Learned estimates of DFT results for real and hypothetical materials (not first-principles results):

compound  space group  theory  VBM depth below vacuum [eV]
CuIn2Al2Sb2PS2(001) surface  I-4m2  ML-r²SCAN+rVV10  5.20